ML estimates for possibly hypothetical materials (not first-principles results):

ML-r²SCAN run on Ba5Mn5SiC7 [Cmmm, orthorhombic] finished: average elastic wave velocity vm = 2.6 km s⁻¹